Surrogate-model predictions for possibly hypothetical materials

hexagonal Hf3Ni4Zn2 (space group No. 189) / ML-r2SCAN / E_coh (SOC) 4.79 eV/atom
orthorhombic Ta4W3Mo (space group No. 47) / ML-r2SCAN / E_coh (SOC) 7.43 eV/atom
hexagonal S3Hg2Sb3 (space group No. 193) / ML-r²SCAN+rVV10 / E_coh (SOC) 2.47 eV/atom
orthorhombic Br4Cu3Pt (space group No. 25) / ML-r2SCAN / E_coh (SOC) 3.02 eV/atom
monoclinic Nb2TaTe5 (space group No. 12) / ML-r²SCAN+rVV10 / E_coh (SOC) 4.60 eV/atom
tetragonal Fe6HfIr (space group No. 123) / ML-r2SCAN / E_coh (SOC) 5.17 eV/atom
rhombohedral Ba10Al3Zn5In2Sn30 (space group No. 166) / ML-r2SCAN / E_coh (SOC) 3.03 eV/atom
TlGe3TaO9 (space group P-6c2) / ML-r2SCAN / E_coh (SOC) 5.28 eV/atom
monoclinic Cu2HgGeTe3O (space group No. 8) / ML-r²SCAN+rVV10 / E_coh (SOC) 3.07 eV/atom
Be2SO (space group Pca21) / ML-r2SCAN / E_coh (SOC) 5.25 eV/atom
hexagonal Ba6PtSb2 (space group No. 189) / ML-r²SCAN+rVV10 / E_coh (SOC) 3.66 eV/atom
Rh7SnBi2S2 (space group C2/m) / ML-r2SCAN / E_coh (SOC) 4.41 eV/atom
W2MnB (space group Cmcm) / ML-r2SCAN / E_coh (SOC) 6.35 eV/atom
monoclinic Rb2LiZnHg5Br15 (space group No. 5) / ML-r²SCAN+rVV10 / E_coh (SOC) 2.14 eV/atom
hexagonal DyOs2 (space group No. 194) / ML-r2SCAN / E_coh (SOC) 6.81 eV/atom
monoclinic La2TaRh3 (space group No. 10) / ML-r2SCAN / E_coh (SOC) 5.77 eV/atom
monoclinic Ba3Mn3Ni14 (space group No. 10) / ML-r2SCAN / E_coh (SOC) 3.98 eV/atom
rhombohedral Sc4CuAu3 (space group No. 166) / ML-r2SCAN / E_coh (SOC) 4.58 eV/atom
Mg6Ga6Ir2PdAu2 (space group F-43m) / ML-r2SCAN / E_coh (SOC) 3.45 eV/atom
monoclinic Ti7V7CuTe29 (space group No. 12) / ML-r²SCAN+rVV10 / E_coh (SOC) 3.73 eV/atom
Rb2KTaTe4 (space group I-42m) / ML-r²SCAN+rVV10 / E_coh (SOC) 3.34 eV/atom
CaY4Zr3Sc3Pd5 (space group Cmme) / ML-r2SCAN / E_coh (SOC) 4.76 eV/atom
tetragonal W25Mo3GeAs (space group No. 99) / ML-r2SCAN / E_coh (SOC) 7.12 eV/atom
cubic Mg3CdPo4 (space group No. 215) / ML-r²SCAN+rVV10 / E_coh (SOC) 2.24 eV/atom
tetragonal BaCu2Sb2 (space group No. 129) / ML-r²SCAN+rVV10 / E_coh (SOC) 3.72 eV/atom
monoclinic As2In2Se3S (space group No. 5) / ML-r²SCAN+rVV10 / E_coh (SOC) 3.15 eV/atom
trigonal Cs3Na2HgF9 (space group No. 164) / ML-r2SCAN / E_coh (SOC) 3.22 eV/atom
tetragonal HfTiAl2 (space group No. 123) / ML-r2SCAN / E_coh (SOC) 4.87 eV/atom
monoclinic Y6BiSe3S2 (space group No. 12) / ML-r2SCAN / E_coh (SOC) 5.23 eV/atom
tetragonal VW4Rh5 (space group No. 123) / ML-r2SCAN / E_coh (SOC) 6.35 eV/atom
tetragonal Nb5CrIr4 (space group No. 123) / ML-r2SCAN / E_coh (SOC) 6.54 eV/atom
cubic Cs2BeCdF6 (space group No. 225) / ML-r2SCAN / E_coh (SOC) 4.21 eV/atom